Estimates, from a fitted model

Columns: ML-estimated phonon thermal conductivity [W/(m K)]; ML-estimated total thermal conductivity [W/(cm K)]; ML-estimated melting point T_m [K]; ML-estimated polycrystalline bulk modulus [GPa]
platinum ruthenium antimonide PtRuSb6 (No. 204): 2.2 0.0259 1157 96
LiNi2As0.06P1.94: 5.9 0.268 1305 125
Ag9Nd6Ge2PS20: 0.50 0.0051 1296 61
calcium aluminum sulfide CaAl4S7: 3.2 0.0173 1443 42.6
zirconium silver antimonide Zr5AgSb3 (No. 193): 3.7 0.078 2031 112
BaCo1.71As1.98Si0.02: 4.3 0.104 1506 67
PbSn4Te7: 0.71 0.0057 811 34.7
OSNb: 7.1 0.0448 1618 87
aluminum zinc iodide AlZn5I2: 1.6 0.066 867 30.7
K3Mn2Br9: 0.54 0.0069 747 15.9
intermetallic Ca2.84Dy1.16Bi3: 1.7 0.0133 1635 42.8
chromium tin selenide CrSnSe3 (No. 148): 2.2 0.0172 1100 40.0
RuV0.8004Ti0.0696Sb: 5.2 0.071 1550 142
Nd0.85Fe4Sb11.99P0.01: 1.2 0.0155 1184 90
CNiSn: 9 0.260 1160 138
intermetallic CeCo4Bi12: 1.2 0.0164 841 65
sodium tin antimonide Na25Sn2Sb11: 0.58 0.0105 962 21.8
Sb2MgAg: 1.2 0.189 821 50
Cr5MgS0.92O0.08: 10 0.053 1715 142
niobium lead selenide Nb0.01Pb0.99Se: 1.7 0.0171 1331 52
La0.89Fe4As0.601Sb11.419: 1.5 0.0173 1205 92
Re2CuTe2Se3: 3.1 0.0228 1229 57
manganese gold boride Mn0.95Au0.05B: 28 0.208 1974 216
intermetallic SmYb2Bi2: 2.0 0.0129 1727 47.1